Estimates from a network trained on simulations for possibly hypothetical materials (not simulated directly).

an ML model of a learned potential predicts that melt-quenched amorphous Al–Si–Mg–O (17.8 at.% Al, 13.9 at.% Si, 6.9 at.% Mg and 61.4 at.% O) has a mass density of 2.6 g cm⁻³.
an ML model of a learned potential gives amorphous Si53Dy25Mg22 oxynitride with 36% N a mass density of 4.0 g cm⁻³.